Learned estimates of DFT results for known or invented materials.

Calculations on Ba5TeS4 (I4/m) with ML-r²SCAN+rVV10 and r²SCAN yield an integrated molar absorption coefficient of the strongest IR band of 1088 km/mol. With ML-r²SCAN+rVV10 and r²SCAN, we obtain for GaAs3Se6 (P21/m, no. 11) an integrated molar absorption coefficient of the strongest IR band of 773 km/mol. With ML-r²SCAN and HSE06, we obtain for CuMg3O(PO4)2 (C2/m, no. 12) an integrated molar absorption coefficient of the strongest IR band of 1478 km/mol. Calculations on ZnAg2P4O12 (P4/nbm, no. 125) with ML-r²SCAN yield an integrated molar absorption coefficient of the strongest IR band of 3558 km/mol. With ML-r²SCAN, we obtain for MgNb2Zn3In2N8 (Pm, no. 6) an integrated molar absorption coefficient of the strongest IR band of 3344 km/mol. Calculations on NaRuPO4 (P-1, no. 2) with ML-r²SCAN+U and HSE06 yield an integrated molar absorption coefficient of the strongest IR band of 1462 km/mol. Calculations on BPb2Se3F5 (P-421c, no. 114) with ML-r²SCAN+rVV10 and r²SCAN yield an integrated molar absorption coefficient of the strongest IR band of 1739 km/mol. Calculations on SiAsSe (P21/c) with ML-r²SCAN+rVV10 and r²SCAN yield an integrated molar absorption coefficient of the strongest IR band of 263 km/mol. Calculations on MgZrSi2O7 (C2, no. 5) with ML-r²SCAN yield an integrated molar absorption coefficient of the strongest IR band of 2109 km/mol. With ML-r²SCAN+rVV10 and r²SCAN, we obtain for BaSrSeS (R-3m, no. 166) an integrated molar absorption coefficient of the strongest IR band of 503 km/mol. Calculations on Cs2CdZnF6 (cesium cadmium zinc fluoride) (P21/m, no. 11) with ML-r²SCAN yield an integrated molar absorption coefficient of the strongest IR band of 338 km/mol. Calculations on BeTiN2 (beryllium titanium nitride) (P21, no. 4) with ML-r²SCAN yield an integrated molar absorption coefficient of the strongest IR band of 1423 km/mol.